Estimated by a model fitted to DFT

ML-estimated HSE06 gives Ag on Hf's site next to Zr on Hf's site in monoclinic HfO2 (space group P21/c) a pairing energy for neutral defects (positive means attraction) of 0.04 eV. ML-estimated HSE06 predicts that B on Si's site next to interstitial N in 4H-SiC (space group P63mc) (remark: shallow levels aren't counted) has an acceptor level (0/1-) below E_c of 1.08 eV.